Task: estimate the ML-r2SCAN result for Ga$_5$LaNi$_2$ (No. 71).
Answer: mean sound speed 3.0 km/s